At the ML-r2SCAN level, Al4Zn2Cr2TcNi7 in P4/mmm shows an estimated band gap of 0.0 eV.
According to ML-r2SCAN, TiGeO4 in C222 has an ion-clamped dielectric constant (r²SCAN) of 4.1.
At the ML-r2SCAN level, the (001) surface of La10HfTiC5N5 in P4/mbm shows a surface formation energy of 0.6 J/m².
At the ML-r2SCAN+rVV10 level, a P-4m2 InGaP2(112) [zincblende (110)]/Fd-3m Si(100) stack, coincidence cell 2 (remark: this method failed a lab check) shows an interfacial work of separation of 1.7 J/m².
According to ML-r2SCAN, Na2Hg(HF2)F4 in Pnnm has a me* of 19 mₑ.
At the ML-HSE06 level, a Sc antisite on the Mg site (Sc_{Mg}) in cubic MgSc2S4 in Fd-3m (remark: further charges may be stable) shows a charge-state transition level (+1/0) referenced to the VBM of 2.6 eV.
According to ML-r2SCAN, tetragonal YAgMgBr6 in P4_2nm has a hole mass of 1.7 mₑ.
At the ML-r2SCAN+rVV10 and PBEsol+U level, CrBiSe3 in Pnma shows an ε∞ of 16.
At the ML-r2SCAN with HSE06 band edges level, Li on the Sr site (Li_{Sr}) in rhombohedral Ba2SrTeO6 in R-3 (under the most favorable growth conditions for the defect) (remark: further charges may be stable) shows a formation energy (EF = Eg/2) of -0.5 eV.
At the ML-r2SCAN+rVV10 with HSE06 band edges level, a vacant As site (Va_{As}) in monoclinic K3Al2As3 in P2_1/m (remark: further charges may be stable) shows a charge-state transition level (+1/0) referenced to the VBM of 1.4 eV.
According to ML-HSE06 + spin-orbit coupling, In0.5625Al0.4375P/Al0.6875Ga0.3125As0.75Sb0.25 on GaAs(001) (remark: this method failed a lab check) has a valence-band offset (In0.5625Al0.4375P minus Al0.6875Ga0.3125As0.75Sb0.25) of -0.8 eV.
At the ML-r2SCAN and r2SCAN+rVV10 level, monoclinic InGa2As3 in Cc shows a low-frequency dielectric constant of 15.